Machine-learning estimates for real and hypothetical materials (not first-principles results)

Task: estimate the ML-DFT-r2SCAN result for BaCdS2 in P21/c.
Answer: r2SCAN band gap without spin-orbit coupling 2.4 eV

Q: What does ML-DFT-r2SCAN give for ZnAlF5 in C2/c?
A: The r2SCAN band gap without spin-orbit coupling is 6.2 eV.

Q: What does ML-DFT-r2SCAN give for TlYGeCl6 in P2/c?
A: The r2SCAN band gap without spin-orbit coupling is 3.9 eV.

Task: estimate the ML-DFT-r2SCAN result for Al2GeO4F2 in Pnma.
Answer: r2SCAN band gap without spin-orbit coupling 5.3 eV